# Estimates from a network trained on simulations for real and hypothetical materials

ML-r2SCAN+rVV10 run on amorphous Zr₀.₂₈Ti₀.₂₆Ta₀.₂₅Hf₀.₂₁O₂.₁₂₅ (remark: a learned potential made the glass) finished: formation energy E_f = -3.41 eV/atom
ML-r2SCAN+rVV10 run on amorphous silicon boron zirconium oxynitride (B/(Si+B+Zr) = 0.35, Zr/(Si+B+Zr) = 0.19, N/(N+O) = 0.36) (remark: a learned potential made the glass) finished: formation energy E_f = -2.22 eV/atom
ML-r2SCAN run on amorphous Fe₀.₇₈Ta₀.₀₅B₀.₀₅P₀.₁₂ (remark: a learned potential made the glass) finished: formation energy E_f = -0.03 eV/atom
ML-r2SCAN run on amorphous Co₀.₈₁Sc₀.₀₈Si₀.₁₁ (remark: a learned potential made the glass) finished: formation energy E_f = -0.07 eV/atom
ML-r2SCAN+rVV10 run on amorphous Mg₀.₈₇In₀.₀₇Ge₀.₀₆O₁.₀₉ (remark: a learned potential made the glass) finished: formation energy E_f = -2.66 eV/atom
ML-r2SCAN+rVV10 run on amorphous Sb41Ge11Se46S2 (remark: a learned potential made the glass) finished: formation energy E_f = -0.11 eV/atom
ML-r2SCAN run on amorphous Co₀.₆₉Y₀.₁₈P₀.₁₃ (remark: a learned potential made the glass) finished: formation energy E_f = -0.22 eV/atom
ML-r2SCAN+rVV10 run on amorphous Zr36C27N37 at 2.489 g/cm³ (remark: a learned potential made the glass) finished: formation energy E_f = -1.17 eV/atom
ML-r2SCAN+rVV10 run on amorphous Zn₀.₄₂Ge₀.₂₂Se₀.₃₆ (remark: a learned potential made the glass) finished: formation energy E_f = -0.37 eV/atom
ML-r2SCAN+rVV10 run on amorphous C53H23Co24 at 2.090 g/cm³ (remark: a learned potential made the glass) finished: formation energy E_f = 0.34 eV/atom
ML-r2SCAN+rVV10 run on amorphous Si-H-B-N (24 at.% H, 23 at.% B and 14 at.% N, balance Si, density 2.124 g/cm³) (remark: a learned potential made the glass) finished: formation energy E_f = -0.11 eV/atom
ML-r2SCAN run on amorphous Fe₀.₅₈W₀.₀₇Ti₀.₀₆B₀.₂₉ (remark: a learned potential made the glass) finished: formation energy E_f = -0.02 eV/atom
ML-r2SCAN+rVV10 run on amorphous Ti62Se38 oxide (remark: a learned potential made the glass) finished: formation energy E_f = -2.44 eV/atom
ML-r2SCAN+rVV10 run on amorphous Zn₀.₅Ti₀.₂₇Ca₀.₁₅Sn₀.₀₈O₁.₃₅ (remark: a learned potential made the glass) finished: formation energy E_f = -2.43 eV/atom
ML-r2SCAN+rVV10 run on amorphous yttrium lead oxynitride (Pb/(Y+Pb) = 0.49, N/(N+O) = 0.42) (remark: a learned potential made the glass) finished: formation energy E_f = -1.97 eV/atom
ML-r2SCAN+rVV10 run on amorphous Sr42Y31Si15Zr12 oxide (remark: a learned potential made the glass) finished: formation energy E_f = -3.46 eV/atom
ML-r2SCAN+rVV10 run on amorphous Ga₀.₃₂Te₀.₅Se₀.₁₈ (remark: a learned potential made the glass) finished: formation energy E_f = -0.28 eV/atom
ML-r2SCAN+rVV10 run on a-(Ta2O5)0.363(B2O3)0.25(HfO2)0.387 (remark: a learned potential made the glass) finished: formation energy E_f = -3.03 eV/atom
ML-r2SCAN+rVV10 run on amorphous Ge84Ni10Nb6 oxide (remark: a learned potential made the glass) finished: formation energy E_f = -1.78 eV/atom
ML-r2SCAN+rVV10 run on amorphous Si15Sb14Te57S14 (remark: a learned potential made the glass) finished: formation energy E_f = -0.10 eV/atom
ML-r2SCAN+rVV10 run on amorphous As₀.₄₆B₀.₃₁Te₀.₂₃ (remark: a learned potential made the glass) finished: formation energy E_f = 0.06 eV/atom
ML-r2SCAN+rVV10 run on amorphous yttrium barium oxynitride (Ba/(Y+Ba) = 0.1, N/(N+O) = 0.56) (remark: a learned potential made the glass) finished: formation energy E_f = -2.42 eV/atom
ML-r2SCAN+rVV10 run on amorphous Nb₀.₉₄Se₀.₀₆ (remark: a learned potential made the glass) finished: formation energy E_f = 0.04 eV/atom
ML-r2SCAN run on amorphous Co₀.₆₄Nb₀.₂₄Si₀.₁₂ (remark: a learned potential made the glass) finished: formation energy E_f = -0.07 eV/atom
ML-r2SCAN+rVV10 run on amorphous magnesium aluminum oxynitride (Al/(Mg+Al) = 0.16, N/(N+O) = 0.28) (remark: a learned potential made the glass) finished: formation energy E_f = -2.25 eV/atom
ML-r2SCAN+rVV10 run on amorphous B45Nb39Hf16 oxide (remark: a learned potential made the glass) finished: formation energy E_f = -2.84 eV/atom
ML-r2SCAN+rVV10 run on amorphous silicon aluminum oxynitride (Al/(Si+Al) = 0.27, N/(N+O) = 0.81) (remark: a learned potential made the glass) finished: formation energy E_f = -1.47 eV/atom
ML-r2SCAN run on amorphous Cu₀.₄₉Zr₀.₄₇Nb₀.₀₄ (remark: a learned potential made the glass) finished: formation energy E_f = -0.02 eV/atom
ML-r2SCAN+rVV10 run on amorphous Zr56Ta31Hf13 oxide (remark: a learned potential made the glass) finished: formation energy E_f = -3.46 eV/atom
ML-r2SCAN+rVV10 run on amorphous Zn₀.₅₁Mg₀.₄₉O (remark: a learned potential made the glass) finished: formation energy E_f = -2.14 eV/atom
ML-r2SCAN+rVV10 run on amorphous La51Al28Si21 oxide (remark: a learned potential made the glass) finished: formation energy E_f = -3.50 eV/atom
ML-r2SCAN+rVV10 run on amorphous Al59Si34Ba7 oxynitride with 40% N (remark: a learned potential made the glass) finished: formation energy E_f = -2.33 eV/atom